Task: estimate the ML-DFT-r2SCAN result for Ir₂Fe₃Mg₄HfLa₂ in P2₁/m.
Answer: reflectance at 633 nm 56.2 %

Task: estimate the ML-DFT-r2SCAN result for Li2PdIn in Fm-3m.
Answer: reflectance at 633 nm 90.0 %